# Surrogate-model predictions for materials that may not exist (not calculations)

Calculations on YFeGe2O7 (C2/m) with ML-r2SCAN+U and HSE06 yield a static k value of 12.5.
With ML-r2SCAN with HSE06's shift, we obtain for a-Si0.47Al0.31Hf0.22O0.738N0.738 (remark: a learned potential made the glass; this method failed a lab check) a predicted Tauc gap of 4.16 eV.
With ML-r²SCAN, we obtain for Cs4CuGaPo4 (I222) a r2SCAN high-frequency relative permittivity of 5.29.
With ML-r²SCAN, we obtain for a film of LuPt on amorphous hafnium oxide, with 7 interfacial O atoms per nm² (remark: a learned potential made the glass) an unrelaxed interfacial separation energy per unit area of 4.02 J m-2.
With ML-r²SCAN, we obtain for BaNb2O3(AsO4)2 (R-3c) an isotropic average of the lattice thermal conductivity tensor at room temperature without isotopic disorder (phonon Boltzmann equation, r2SCAN meta-GGA) of 1.44 W/m-K.
With ML-r²SCAN, we obtain for amorphous Mo37B23Ta22Co18 (remark: a learned potential made the glass) an energy of formation from the elements of -0.03 eV atom⁻¹.
Calculations on the (011) surface of NaRaH3 (Imma) with ML-r²SCAN yield a γ_surf of 0.43 J m-2.
With ML-r2SCAN+U+rVV10, we obtain for SrTiCdO4 (Ima2) a rigidity modulus of 59 GPa.
Calculations on V2OF4 (C2/c) with ML-r2SCAN+U (remark: without LO-TO splitting) yield an ω_max(Γ) of 663 cm-1.
Calculations on a-Sb7Te49Se44 with ML-r2SCAN+D3 (remark: a learned potential made the glass) yield a form. energy of 0.06 eV atom⁻¹.
With ML-r2SCAN+rVV10, we obtain for a CuZn (110) coating on tungsten trioxide (001) (monoclinic tungsten trioxide type) (remark: this method failed a lab check) an ideal work of separation of 0.74 J m-2.
Calculations on interstitial Li in BiVO4 (I41/a) with ML-r2SCAN with HSE06 band edges (remark: further charges may be stable) yield a (0/+) defect level above the top of the valence band of 2.53 eV.